Estimated by a model fitted to DFT

ML-r2SCAN+rVV10 run on Sr3SiO(010) on CaTe(100) finished: work per unit area to separate the interface into two free surfaces = 0.71 J m-2
ML-r2SCAN+rVV10 run on Cu(111) on ScRh3(111) finished: work per unit area to separate the interface into two free surfaces = 3.58 J m-2
ML-r2SCAN+rVV10 run on P-3m1 CaI2(0001) on I-42d AgAlTe2(101) finished: work per unit area to separate the interface into two free surfaces = 0.17 J m-2
ML-r2SCAN+rVV10 run on GaAs(111)B on SrSnO3(010) finished: work per unit area to separate the interface into two free surfaces = 1.47 J m-2
ML-r2SCAN+rVV10 run on TiGe2(010) on Si(111) (remark: this method failed a lab check: work of separation) finished: work per unit area to separate the interface into two free surfaces = 2.07 J m-2
ML-r2SCAN+rVV10 run on K2HgO2(001) on CaTe(100) finished: work per unit area to separate the interface into two free surfaces = 0.22 J m-2
ML-r2SCAN+rVV10 run on C2/m TaSb2(20-1) on Pnma Ni2Ge(100) finished: work per unit area to separate the interface into two free surfaces = 2.03 J m-2
ML-r2SCAN+rVV10 run on ZrTe2(0001) on Ge2As2Te5(0001) (remark: this method failed a lab check: work of separation) finished: work per unit area to separate the interface into two free surfaces = 0.34 J m-2
ML-r2SCAN+rVV10 run on TiSb2(112) on FeSn(0001) finished: work per unit area to separate the interface into two free surfaces = 2.52 J m-2
ML-r2SCAN+rVV10 run on CaWO4(112) on ZnAl2S4(100) finished: work per unit area to separate the interface into two free surfaces = 0.95 J m-2
ML-r2SCAN+rVV10 run on I-4 Ni3P(110) on Pm-3m FeNi3(111) finished: work per unit area to separate the interface into two free surfaces = 3.61 J m-2
ML-r2SCAN+rVV10 run on ScSe(100) on ScSb(100) finished: work per unit area to separate the interface into two free surfaces = 0.58 J m-2